Estimates, from a fitted model

Columns: ML-estimated Debye temperature [K]; ML-estimated bulk modulus B [GPa]; ML-estimated isotropic shear modulus [gigapascals]
V0.96Ta0.04: 360, 170, 42.3
Sr2CuTe0.51Mo0.49O6: 410, 130, 56
Cd2PdLa: 190, 69, 23.5
Pt2Eu2Yb: 160, 61, 25.1
Nb2.32Mn0.68: 340, 190, 57
Ba0.42Ni4Sb9.84Sn2.16: 250, 79, 41.9
Hf3Ga: 260, 120, 59
Ce3Re7: 180, 170, 41.8
ReTaGe [P-62m, No. 189]: 290, 250, 101
MoGe: 480, 200, 107
Zr2Pd2Se [P42/mnm]: 250, 130, 42.5
Sn0.05Zn0.95S: 340, 73, 31.0
AsMgRu: 340, 120, 58
La3Si2Au3: 210, 90, 30.7
ErAg9B4Rh6Au3: 240, 160, 46.5
Nb5P1.5Tb1.5: 320, 150, 69